Rough figures, taken from calculations and perturbed at random

corundum (Al2O3), nitrogen in place of one oxygen atom next to substitutional yttrium on the aluminum sublattice | approximate HSE06 | binding energy (positive if they attract) (N_O(+1) + Y_Al(0) → N_O–Y_Al(+1)) 0.9 eV
wurtzite AlN, Ga on the Al sublattice and substitutional Ca on the Al site side by side | approximate HSE06 | thermodynamic charge transition level (0/-1) from the valence band 1.1 eV
ferroelectric orthorhombic HfO2, C on O's site next to Zr on Hf's site | approximate HSE06 | binding energy (positive if they attract) (C_O(+3) + Zr_Hf(0) → C_O–Zr_Hf(+3)) -0.09 eV
2H-WS2 (P63/mmc), Re_W substitution beside chlorine at a sulfur site | approximate HSE06 (remark: the donor level of Re_W is probably too deep) | energy lowering upon pairing, Cl_S(+1) + Re_W(0) → Cl_S–Re_W(+1) 0.19 eV